Estimated by a model fitted to DFT

surrogate r2SCAN+rVV10 run on F-43m BeTe(110) on P63mc InN(11-20) finished: ideal work of separation (W_sep) = 0.97 J m-2
surrogate r2SCAN+rVV10 run on Ce(001)/fluorite-type CdF₂(111) interface (remark: this method failed a lab check: a work of adhesion's change between two substrates) finished: separation work = 2.59 J m-2
surrogate r2SCAN+rVV10 run on trigonal ZrTe₂(0001)/orthorhombic ZrGe₂(010) junction finished: ideal work of separation (W_sep) = 1.06 J m-2
surrogate r2SCAN+rVV10 run on cubic SnTe(100)/cubic GaAs(100) junction finished: ideal work of separation (W_sep) = 0.68 J m-2
surrogate r2SCAN+rVV10 run on P212121 Ag2SiO3(001) on Fm-3m BaS(100) finished: ideal work of separation (W_sep) = 1.25 J m-2
surrogate r2SCAN+rVV10 run on t-ZrO₂(001)/rhombohedral LaAlO₃(011̄2) junction finished: ideal work of separation (W_sep) = 1.38 J m-2
surrogate r2SCAN+rVV10 run on cubic GaAs(100)/cubic AlP(100) junction finished: ideal work of separation (W_sep) = 2.49 J m-2
surrogate r2SCAN+rVV10 run on Cu3Au-type HfIr₃(110)/tetragonal Ti₂N(111) junction finished: ideal work of separation (W_sep) = 5.79 J m-2
surrogate r2SCAN+rVV10 run on cubic HfRu(110)/B2 TmTl(111) junction finished: ideal work of separation (W_sep) = 2.81 J m-2
surrogate r2SCAN+rVV10 run on tetragonal Mo₅Si₃(110)/face-centered cubic Al(111) junction finished: ideal work of separation (W_sep) = 3.48 J m-2
surrogate r2SCAN+rVV10 run on P63/mmc Ta2GaC(0001) on Pm-3m ScPd3(111) finished: ideal work of separation (W_sep) = 4.39 J m-2
surrogate r2SCAN+rVV10 run on RuAl(110)/Pd-terminated delafossite-type PdCoO₂(0001) interface (remark: this method has passed no lab check, and failed one on pairs that react) finished: separation work = 4.95 J m-2
surrogate r2SCAN+rVV10 run on Fm-3m YSe(100) on Fd-3m SrPd2(111) finished: ideal work of separation (W_sep) = 1.2 J m-2
surrogate r2SCAN+rVV10 run on rosiaite-type PbSb₂O₆(101̄1)/anosovite-type Ta₃N₅(001) junction finished: ideal work of separation (W_sep) = 2.27 J m-2
surrogate r2SCAN+rVV10 run on Fm-3m Cu(110) on P63/mmc V2AlC(0001) finished: ideal work of separation (W_sep) = 4.15 J m-2
surrogate r2SCAN+rVV10 run on L12-ordered CuAu₃(111)/orthorhombic Ge₂ON₂(100) junction (remark: this method failed a lab check: work of separation) finished: ideal work of separation (W_sep) = 2.24 J m-2
surrogate r2SCAN+rVV10 run on W(110) on Mo-ended SrMoO3(001) (cubic perovskite structure) (remark: this method has passed no lab check, and failed one on pairs that react) finished: separation work = 3.18 J m-2
surrogate r2SCAN+rVV10 run on Fe(110)/Re-terminated rhenium diboride-type ReB₂(0001) interface (remark: this method has passed no lab check, and failed one on pairs that react) finished: separation work = 5.41 J m-2
surrogate r2SCAN+rVV10 run on CuPd(110)/shcherbinaite-type V₂O₅(001) interface (remark: this method failed a lab check: a work of adhesion's change between two substrates) finished: separation work = 0.89 J m-2
surrogate r2SCAN+rVV10 run on rhombohedral Ba₃W₂O₉(011̄2)/ferroelectric orthorhombic HfO₂(110) junction finished: ideal work of separation (W_sep) = 0.99 J m-2
surrogate r2SCAN+rVV10 run on orthorhombic Cu₃Ge(001)/tetragonal CdSiAs₂(110) junction (remark: this method failed a lab check: work of separation) finished: ideal work of separation (W_sep) = 1.39 J m-2
surrogate r2SCAN+rVV10 run on Zn(0001)/Ti-terminated Mn5Si3-type Ti₅Si₃(0001) interface (remark: this method has passed no lab check, and failed one on pairs that react) finished: separation work = 3.01 J m-2
surrogate r2SCAN+rVV10 run on hexagonal Ru(0001)/L12 ThRh₃(111) junction finished: ideal work of separation (W_sep) = 4.31 J m-2
surrogate r2SCAN+rVV10 run on P63/mmc Ti2GaC(10-10) on Pnma Ni2Si(101) finished: ideal work of separation (W_sep) = 2.59 J m-2
surrogate r2SCAN+rVV10 run on cubic LaRh₂(111)/cubic Fe₄N(111) junction finished: ideal work of separation (W_sep) = 3.12 J m-2
surrogate r2SCAN+rVV10 run on orthorhombic GdAlO₃(001)/hexagonal Sc₂O₂S(0001) junction finished: ideal work of separation (W_sep) = 1.48 J m-2
surrogate r2SCAN+rVV10 run on I4/mmm Pt2Si(101) on P42/mnm TaO2(100) finished: ideal work of separation (W_sep) = 1 J m-2
surrogate r2SCAN+rVV10 run on orthorhombic ScGe(010)/hexagonal NbSi₂(0001) junction finished: ideal work of separation (W_sep) = 2.79 J m-2
surrogate r2SCAN+rVV10 run on Fm-3m Au(100) on Pbcn MgNb2O6(100) (remark: this method failed a lab check: work of separation) finished: ideal work of separation (W_sep) = 0.75 J m-2
surrogate r2SCAN+rVV10 run on MgCu2-type ZrW₂(110)/rhombohedral LiNbO₃(112̄0) junction (remark: this method failed a lab check: work of separation) finished: ideal work of separation (W_sep) = 2.85 J m-2
surrogate r2SCAN+rVV10 run on orthorhombic ZrGe₂(001)/tetragonal Mo₂B(101) junction finished: ideal work of separation (W_sep) = 3.45 J m-2
surrogate r2SCAN+rVV10 run on hexagonal LiPd(0001)/body-centered cubic Li(110) junction finished: ideal work of separation (W_sep) = 2.51 J m-2